{"formula": "P3221 SiO2(10-10) on I-42d SiO2(001)", "xc": "ML-r²SCAN+rVV10", "remark": "this method failed a lab check", "ideal work of separation (W_sep) [J/m2]": 4.0}
{"formula": "junction between InP and AlSb0.4375As0.5625, pseudomorphic on InAs(001)", "xc": "ML-HSE06+SOC", "remark": "this method failed a lab check", "ΔEv (first layer relative to the second layer) [eV]": -0.3}
{"formula": "WN/Cd2SeTe (001) contact", "xc": "ML-r²SCAN", "interfacial energy γ [J/m2]": -0.7}
{"formula": "W2Ca3O3N4", "sg": "No. 36", "xc": "ML-r²SCAN", "CBM effective mass [m0]": 1.0}
{"formula": "SrMgP3O2N5", "sg": "P21/c", "case": "Li on Mg's site", "xc": "ML-r²SCAN with HSE06 band edges", "remark": "further charges may be stable", "(0/-) level relative to the valence band maximum [eV]": 1.0}
{"formula": "Hg3Rb2Br8", "sg": "No. 12", "xc": "ML-r²SCAN+rVV10", "CBM effective mass [m0]": 0.5}
{"formula": "Pr2SeTe2(01-11) surface", "sg": "No. 164", "xc": "ML-r²SCAN", "surface energy γ [J/m2]": 0.3}
{"formula": "amorphous Nb56Si25N19 at 3.011 g/cm³", "xc": "ML-r²SCAN+rVV10", "remark": "a learned potential made the glass", "modulus of elasticity in tension [GPa]": 270}
{"formula": "Lu6Cl2S3", "sg": "C2/m", "xc": "ML-r²SCAN", "predicted band gap [eV]": 0.0}
{"formula": "Nb2Ta4PaThSb10", "sg": "No. 107", "xc": "ML-r²SCAN", "E_form [eV atom⁻¹]": -0.4}
{"formula": "Ba2CaBi2", "sg": "Cmc21", "case": "Gd on Bi's site", "xc": "ML-HSE", "remark": "further charges may be stable; 4f levels left out", "(+/0) level relative to the valence band maximum [eV]": 0.6}
{"formula": "Sn2Ba2RbKCl12", "sg": "No. 173", "xc": "ML-r²SCAN+U+rVV10", "E_form [eV atom⁻¹]": -2.0}